Task: estimate the ML-HSE06+SOC result for a Ga0.5625In0.4375As/AlP0.5As0.5 heterostructure, coherently strained to (001)-oriented AlAs0.6875P0.3125 (remark: this method failed a lab check).
Answer: valence band offset (In0.4375Ga0.5625As relative to AlAs0.5P0.5) 1.0 eV